Machine-learning estimates, not calculations

At the ML-r2SCAN+rVV10 level, Al₃Sc(111)/Zr-ended Zr₂SnC(0001) (remark: this method has passed no lab check, and failed one on pairs that react) shows an ideal work of separation of 3.26 J m⁻².